Values estimated by a neural network for real and hypothetical materials

[ML-r2SCAN+rVV10] non-crystalline Y0.51Hf0.38Ba0.11O1.64 (remark: a learned potential made the glass): Young's modulus = 108 GPa
[ML-r2SCAN+rVV10] amorphous In50S50 (remark: a learned potential made the glass): Young's modulus = 45 GPa
[ML-r2SCAN+rVV10] non-crystalline Ge0.31Si0.22Te0.47 (remark: a learned potential made the glass): Young's modulus = 31 GPa
[ML-r2SCAN] a-Co0.67Nb0.13La0.05Si0.15 (remark: a learned potential made the glass; the modulus is about 15% above a fully relaxed glass's): Young's modulus = 143 GPa
[ML-r2SCAN] amorphous Fe67B15Ge9C9 (remark: a learned potential made the glass; the modulus is about 15% above a fully relaxed glass's): Young's modulus = 164 GPa
[ML-r2SCAN+rVV10] amorphous K38Zn33Se23W6 oxide (remark: a learned potential made the glass): Young's modulus = 33 GPa
[ML-r2SCAN] amorphous Ta65Cu35 (remark: a learned potential made the glass; the modulus is about 15% above a fully relaxed glass's): Young's modulus = 130 GPa
[ML-r2SCAN+rVV10] non-crystalline silicon aluminum boron calcium oxynitride (Al/(Si+Al+B+Ca) = 0.23, B/(Si+Al+B+Ca) = 0.16, Ca/(Si+Al+B+Ca) = 0.1, N/(N+O) = 0.34) (remark: a learned potential made the glass): Young's modulus = 115 GPa
[ML-r2SCAN+rVV10] non-crystalline Ga0.13Al0.09In0.05Te0.73 (remark: a learned potential made the glass): Young's modulus = 23 GPa
[ML-r2SCAN+rVV10] non-crystalline Si0.42Y0.34Al0.24O1.71 (remark: a learned potential made the glass): Young's modulus = 97 GPa
[ML-r2SCAN+rVV10] non-crystalline La0.68Ta0.32O1.82 (remark: a learned potential made the glass): Young's modulus = 84 GPa
[ML-r2SCAN+rVV10] non-crystalline boron potassium yttrium oxynitride (K/(B+K+Y) = 0.35, Y/(B+K+Y) = 0.04, N/(N+O) = 0.58) (remark: a learned potential made the glass): Young's modulus = 41 GPa
[ML-r2SCAN+rVV10] non-crystalline P0.5La0.28Nb0.14Al0.08O2.14 (remark: a learned potential made the glass): Young's modulus = 60 GPa
[ML-r2SCAN+rVV10] non-crystalline Si0.61Na0.39O1.42 (remark: a learned potential made the glass): Young's modulus = 51 GPa
[ML-r2SCAN] non-crystalline Fe0.34Co0.13B0.53 (remark: a learned potential made the glass; the modulus is about 15% above a fully relaxed glass's): Young's modulus = 238 GPa
[ML-r2SCAN+rVV10] a-Ga0.71Ge0.1As0.15Sb0.04 (remark: a learned potential made the glass): Young's modulus = 69 GPa
[ML-r2SCAN+rVV10] amorphous Ta78Ti15Bi7 oxide (remark: a learned potential made the glass): Young's modulus = 91 GPa
[ML-r2SCAN+rVV10] non-crystalline Y0.76Zr0.24O1.62 (remark: a learned potential made the glass): Young's modulus = 119 GPa
[ML-r2SCAN+rVV10] non-crystalline Al0.62Si0.18Ti0.15P0.05O1.71 (remark: a learned potential made the glass): Young's modulus = 121 GPa
[ML-r2SCAN+rVV10] amorphous La54Al46 oxide (remark: a learned potential made the glass): Young's modulus = 91 GPa
[ML-r2SCAN+rVV10] amorphous Si46C17H30N7 at 2.066 g/cm³ (remark: a learned potential made the glass): Young's modulus = 90 GPa
[ML-r2SCAN+rVV10] non-crystalline La0.86Si0.14O1.57 (remark: a learned potential made the glass): Young's modulus = 78 GPa
[ML-r2SCAN] a-Ca0.6Al0.28Y0.12 (remark: a learned potential made the glass; the modulus is about 15% above a fully relaxed glass's): Young's modulus = 26 GPa
[ML-r2SCAN+rVV10] non-crystalline Ta0.46In0.11Se0.43 (remark: a learned potential made the glass): Young's modulus = 66 GPa
[ML-r2SCAN+rVV10] amorphous P57Se43 oxynitride with 34% N (remark: a learned potential made the glass): Young's modulus = 62 GPa
[ML-r2SCAN+rVV10] amorphous Pd64Ge25In11 oxide (remark: a learned potential made the glass): Young's modulus = 74 GPa
[ML-r2SCAN+rVV10] non-crystalline In0.15Ge0.25Se0.6 (remark: a learned potential made the glass): Young's modulus = 25 GPa
[ML-r2SCAN+rVV10] amorphous La53Zn31Al16 oxide (remark: a learned potential made the glass): Young's modulus = 83 GPa
[ML-r2SCAN+rVV10] non-crystalline N0.16Se0.66H0.18 (2.498 g/cm3) (remark: a learned potential made the glass): Young's modulus = 36 GPa
[ML-r2SCAN] a-Al0.72Co0.28 (remark: a learned potential made the glass; the modulus is about 15% above a fully relaxed glass's): Young's modulus = 139 GPa
[ML-r2SCAN] amorphous Co40B38Cr22 (remark: a learned potential made the glass; the modulus is about 15% above a fully relaxed glass's): Young's modulus = 219 GPa
[ML-r2SCAN+rVV10] non-crystalline Si0.44Se0.56 (remark: a learned potential made the glass): Young's modulus = 22 GPa